ML estimates for known or invented materials (not calculations)

With ML-r2SCAN+rVV10 with HSE06 band edges, we obtain for PbWO4(001) covered by Bi(0001) an electron Schottky barrier of 1.10 eV.
Calculations on WO3(001) covered by Cd(0001) with ML-r2SCAN+rVV10 with HSE06 band edges yield an electron Schottky barrier of 0.30 eV.
Calculations on SnO2-terminated BaSnO3(001) covered by Ce(001) with ML-r2SCAN+rVV10 with HSE06 band edges yield an electron Schottky barrier of -0.74 eV.
Calculations on BeAl2O4(100) covered by Pt(111) with ML-r2SCAN+rVV10 with HSE06 band edges yield an electron Schottky barrier of 5.93 eV.
Calculations on Ni(111) on LaAlO3(10−14) (rhombohedral perovskite structure) with ML-r2SCAN+rVV10 with HSE06 band edges yield an electron Schottky barrier of 1.67 eV.
Calculations on Sb(0001) on CaWO4(112) (scheelite structure) with ML-r2SCAN+rVV10 with HSE06 band edges yield an electron Schottky barrier of 1.41 eV.
With ML-r2SCAN+rVV10 with HSE06 band edges, we obtain for YTaO4(−111) covered by CuPd(110) an electron Schottky barrier of 2.15 eV.
Calculations on HfGeO4(001) covered by Sb(0001) with ML-r2SCAN+rVV10 with HSE06 band edges yield an electron Schottky barrier of 1.89 eV.